Surrogate-model predictions for real and hypothetical materials (not simulated directly):

interface between TiPt3 and SiGe (001) by ML-r2SCAN with HSE06 band edges (remark: this method failed a lab check) → φBp 0.28 eV
interface between CrP2 and diamond (001) by ML-r2SCAN with HSE06 band edges (remark: this method failed a lab check) → φBp 1.18 eV
interface between NiSb2 and InAlP2 (001) by ML-r2SCAN with HSE06 band edges (remark: this method failed a lab check) → φBp 0.99 eV
interface between MoSi2 and β-Ga2O3 (010) by ML-r2SCAN with HSE06 band edges (remark: this method failed a lab check) → φBp 3.80 eV
interface between ZrBi and CdTe (001) by ML-r2SCAN with HSE06 band edges (remark: this method failed a lab check) → φBp 0.95 eV
interface between Er5Ga3 and GaN (0001) by ML-r2SCAN with HSE06 band edges (remark: this method failed a lab check; 4f levels left out) → φBp 2.54 eV
interface between Nb3Au and O-terminated diamond (001) by ML-r2SCAN with HSE06 band edges (remark: this method failed a lab check) → φBp 2.07 eV
interface between MoIr3 and AlN (000-1) by ML-r2SCAN with HSE06 band edges (remark: this method failed a lab check) → φBp 2.98 eV
FeGe on GaAs(110) by ML-r2SCAN with HSE06 band edges (remark: this method failed a lab check) → φBp 0.65 eV
interface between Hf2Ni and ZnS (001) by ML-r2SCAN with HSE06 band edges (remark: this method failed a lab check) → φBp 2.33 eV
interface between Ti2AlN and CdSe (000-1) by ML-r2SCAN with HSE06 band edges (remark: this method failed a lab check) → φBp 1.49 eV
interface between TiOs and InP (001) by ML-r2SCAN with HSE06 band edges (remark: this method failed a lab check) → φBp 1.05 eV